The room-temperature ML-estimated elastic constant C44 of Mn$_{0.98}$Mg$_{0.02}$TeO$_{3}$ comes to 27.1 GPa. The room-temperature ML-estimated elastic constant C44 of Cr0.39Ru0.61 comes to 137 GPa.